Machine-learning estimates, not calculations

When Pd(111) on Li3PO4(010) (lithiophosphate structure) is calculated with ML-estimated r2SCAN+rVV10 (remark: this method failed a lab check: a work of adhesion's change between two substrates), the interface separation energy is 0.7 J/m². When In2O3(110) on ZnWO4(110) is calculated with ML-estimated r2SCAN+rVV10, the work of separation per unit area is 1.6 J/m². When HfH2(101) on AuSn4(001) is calculated with ML-estimated r2SCAN+rVV10, the work of separation per unit area is 1.4 J/m². When Pbcn Mo2C(101) on Fdd2 Y3Ge5(010) is calculated with ML-estimated r2SCAN+rVV10, the work of separation per unit area is 3.2 J/m². When Hf(0001) on a B-terminated MgB2(0001) (aluminium diboride structure) substrate is calculated with ML-estimated r2SCAN+rVV10 (remark: this method has passed no lab check, and failed one on pairs that react), the interface separation energy is 7.7 J/m². When Im-3m W(111) on Pm-3m Cu3Au(111) is calculated with ML-estimated r2SCAN+rVV10, the work of separation per unit area is 3.6 J/m². When Ni(111) on MnPd(001) is calculated with ML-estimated r2SCAN+rVV10, the work of separation per unit area is 4.2 J/m². When LaSb(100) on Mg2NF(001) is calculated with ML-estimated r2SCAN+rVV10 (remark: this method failed a lab check: work of separation), the work of separation per unit area is 0.7 J/m². When Pm-3n W(100) on P4/mmm TiAl(110) is calculated with ML-estimated r2SCAN+rVV10, the work of separation per unit area is 4.5 J/m². We ran ML-estimated r2SCAN+rVV10 on LiGa(111) on Ag(111) and found that its work of separation per unit area is 1.3 J/m². When Dy(0001) on TiAl(101) is calculated with ML-estimated r2SCAN+rVV10, the work of separation per unit area is 2.7 J/m². When HfN(100) on SiSe2(110) is calculated with ML-estimated r2SCAN+rVV10 (remark: this method failed a lab check: work of separation), the work of separation per unit area is 0.8 J/m². When LiZn(111) on V(100) is calculated with ML-estimated r2SCAN+rVV10, the work of separation per unit area is 2.3 J/m². When I4/mmm TiAl3(101) on P63mc Ru7B3(11-20) is calculated with ML-estimated r2SCAN+rVV10, the work of separation per unit area is 4.9 J/m². When Pmc21 InGaN2(010) [wurtzite (10-10)] on P-3m1 HfSe2(0001) is calculated with ML-estimated r2SCAN+rVV10, the work of separation per unit area is 0.5 J/m². We ran ML-estimated r2SCAN+rVV10 on KHgF3(100) on MgCl2(0001) and found that its work of separation per unit area is 0.2 J/m². When Sr(10-11) on PtSb(10-10) is calculated with ML-estimated r2SCAN+rVV10, the work of separation per unit area is 2 J/m². When Fddd TiSi2(001) on R-3m RbLuSe2(10-14) is calculated with ML-estimated r2SCAN+rVV10 (remark: this method failed a lab check: work of separation), the work of separation per unit area is 0.9 J/m². When AgCd2GaS4(010) on SnO2(110) is calculated with ML-estimated r2SCAN+rVV10, the work of separation per unit area is 1.1 J/m². We ran ML-estimated r2SCAN+rVV10 on Nb(110) on a PbF2(110) (fluorite structure) substrate (remark: this method failed a lab check: a work of adhesion's change between two substrates) and found that its interface separation energy is 1.3 J/m². When tetragonal PbTiO3(100) on Ag2SO4(011) is calculated with ML-estimated r2SCAN+rVV10, the work of separation per unit area is 1.1 J/m². When P-31m PbSb2O6(11-20) on Pnnm PtO2(100) is calculated with ML-estimated r2SCAN+rVV10, the work of separation per unit area is 1.5 J/m². We ran ML-estimated r2SCAN+rVV10 on tetragonal MoO2(001) on BAs(100) (remark: this method failed a lab check: work of separation) and found that its work of separation per unit area is 2.9 J/m². When Hf2Si(101) on Cs(110) is calculated with ML-estimated r2SCAN+rVV10, the work of separation per unit area is 0.7 J/m².